Estimates, from a fitted model

Columns: ML-estimated bulk modulus [GPa]; ML-estimated formation energy [eV per atom]; ML-estimated Debye temperature Θ_D [K]
BiNaO6Si2 63 -2.49 398
Ru0.3Fe0.7 200 0.06 468
O4TaW (No. 141) 250 -2.50 453
S6Sr5 55 -2.33 312
LaO2 150 -3.27 412
Hf3O8Ta 210 -3.64 441
Nb2W3O11 230 -2.43 485
F4SiTi 40 -3.08 384